{"formula": "W6In2N", "sg": "I4/mmm", "xc": "ML-r²SCAN", "C44 [GPa]": 79.0}
{"formula": "Cu₂MgSiSe₄", "sg": "R3m, #160", "xc": "ML-r²SCAN+rVV10", "Debye temperature from the mean phonon frequency [K]": 336}
{"formula": "Fe3NiGe6", "sg": "P-4c2", "xc": "ML-r²SCAN", "total solar absorptance of an opaque surface [%]": 46.9}
{"formula": "GdBi₂O₄Cl", "sg": "P4/mmm, #123", "xc": "ML-HSE", "index of refraction (n)": 2.22}